Estimated by a model fitted to DFT

compound, case, theory, remark, transition level above valence band (0/-1) [eV]
monoclinic HfO2, Nb_Hf-F_i complex, surrogate HSE06, shallow levels aren't counted, 3.97